Surrogate-model predictions

monoclinic HfO2 (space group P21/c), one F atom in an interstitial position with interstitial Cu as its nearest neighbour by estimated HSE06 => pair binding energy (Cu_i(+1) + F_i(-1) → Cu_i–F_i(0)) 0.64 eV
silicon, nearest-neighbour configuration of the Na interstitial and Ag substituting for Si by ML-HSE06 => charge-neutral pair binding energy 1.14 eV